Rough figures, taken from calculations and perturbed at random

* monoclinic HfO2, hydrogen–barium complex (H_i–Ba_Hf): approximate DFT-HSE06 (remark: the host may rearrange around Ba_Hf(0)) complex binding energy for neutral pair from neutral constituents (energy cost of separating the pair) 4.55 eV